Compound & Space group & System & Functional & Remark & Result \\
\hline
Cd0.25Zn0.75O/In0.1875Ga0.8125N heterostructure (substrate: GaN(0001)) & - & - & ML-HSE06 + SOC & this method failed a lab check & CBO (In0.1875Ga0.8125N − Cd0.25Zn0.75O) 0.38 eV \\
hexagonal cesium praseodymium cadmium sulfide CsPrCdS3 & P63mc & - & ML-DFT (r2SCAN) & - & ion-clamped dielectric constant (r²SCAN) 4.68 \\
orthorhombic TlPO3 (100) surface & Pnma & from the bulk band edges & ML-r2SCAN+U & - & IP 6.74 eV \\
triclinic barium tin fluoride BaSn2F10 & P1 & - & ML-DFT (r2SCAN) & - & conduction-band effective mass 0.74 m_0 \\
Co5B2 & C2/c & (312) surface & ML-r2SCAN+rVV10 & - & E_vac − E_F 4.79 eV \\
Sc2Te8Pd5W & Fmm2 & - & ML-r2SCAN+rVV10 & - & compression modulus 58 GPa \\
hexagonal Zr3PN3 & P63/mcm & - & ML-DFT (r2SCAN) & - & estimated band-gap energy 0.00 eV \\
rhombohedral sodium yttrium scandium oxide Na4Y3ScO8 & R-3m & - & ML-DFT (r2SCAN) & - & valence-band hole effective mass 2.35 m_0 \\
Dy5Y3O12 & I212121 & - & ML-DFT (r2SCAN) & without LO-TO splitting & top zone-centre optical mode 597 cm^-1 \\
KAlGe3O8 & Cmc21 & - & ML-DFT (r2SCAN) & - & estimated band-gap energy 4.09 eV \\
Pbcn dimolybdenum carbide (010) on a Cmcm calcium sulfate (010) substrate & - & - & ML-r2SCAN+rVV10 with HSE06 band edges & this method failed a lab check & n-type barrier height 3.04 eV \\
trigonal sodium mercury aluminum telluride NaHg2AlTe4 (0001) surface & P3121 & - & ML-DFT (r2SCAN) & - & IP 5.16 eV \\
tetragonal gold molybdenum oxide Au4MoO5 & I-4 & - & ML-r2SCAN, quasi-harmonic to first order & - & r2SCAN-calculated average linear thermal expansivity at T = 300 K 12.0 ×10⁻⁶ K⁻¹ \\
tetragonal intermetallic V3CrZn4 (201) surface & P4/mmm & - & ML-DFT (r2SCAN) & - & E_vac − E_F 4.16 eV \\
orthorhombic CaAs2O6 & Pnma & - & ML-DFT (r2SCAN) & - & valence-band hole effective mass 4.7 m_0 \\
niobium-platinum-phosphorus glass (48 at.% Nb, 43 at.% Pt and 9 at.% P) & - & - & ML-DFT (r2SCAN) & a learned potential made the glass & formation energy per atom (E_form) -0.52 eV per atom \\
rhombohedral Ba6GdV3S8O6 & R3 & - & ML-DFT (r2SCAN) & - & conduction-band effective mass 8.3 m_0 \\
crystalline Ni3HfN4 on amorphous ZrO2 & - & - & ML-DFT (r2SCAN) & a learned potential made the glass; this method failed a lab check & eWF 4.07 eV \\
Si0.09375Ge0.90625/GaP0.5Sb0.5 heterostructure (substrate: InP(001)) & - & - & ML-HSE06 + SOC & this method failed a lab check & CBO (GaP0.5Sb0.5 − Si0.09375Ge0.90625) 0.51 eV \\
I-42m Cu2CdGeTe4 (001) on an Ima2 Sr2In2O5 (100) substrate & - & - & ML-r2SCAN+rVV10 with HSE06 band edges & - & VBO (Cu2CdGeTe4 − Sr2In2O5) 0.76 eV \\
Ba2La2HfZr3O10N2 & P-1 & (011) surface & ML-DFT (r2SCAN) & - & surface energy per unit area 1.19 J/m² \\
Ba2Pt3Si5 & Ibam & - & ML-DFT (r2SCAN) & - & compression modulus 108 GPa \\
tetragonal rubidium ytterbium iodide Rb2YbI4 & I4/mmm & 300 K & ML-r2SCAN+rVV10 & - & monoisotopic lattice thermal conductivity 0.50 W/m-K \\
amorphous In80Ta11Fe9 oxide & - & - & ML-r2SCAN+rVV10 & a learned potential made the glass & density ρ 7.01 g/cm^3 \\